Predictions of a model fitted to DFT for possibly hypothetical materials (not first-principles results):

compound	space group	case	theory	remark	result
Pd	Fm-3m	dilute Sc solute	ML-DFT (r2SCAN)	-	solution energy relative to the elemental solute -3.69 eV
triiron silicide/aluminum nitride (10-10) stack	-	-	ML-r2SCAN with HSE06 band edges	this method failed a lab check	electron Schottky barrier 2.66 eV
ordered CaSe₀.₂₅S₀.₇₅	No. 12	-	ML-r2SCAN+rVV10	-	CBM effective mass 0.42 m_0
SnRhAgSe₄	No. 74	-	ML-DFT (r2SCAN)	-	bulk modulus B_0 73 GPa